Machine-learning estimates, not calculations

* baddeleyite-type hafnium dioxide, defect pair of Hf-site Ni and O-site S: ML-predicted hybrid DFT (HSE06) binding energy (positive if they attract) (Ni_Hf(-3) + S_O(0) → Ni_Hf–S_O(-3)) 1.31 eV
* wurtzite gallium(III) nitride (space group P63mc), defect pair of N-site As and a C interstitial: estimated hybrid DFT (HSE06) (remark: shallow levels aren't counted) transition level above valence band (+1/0) 1.99 eV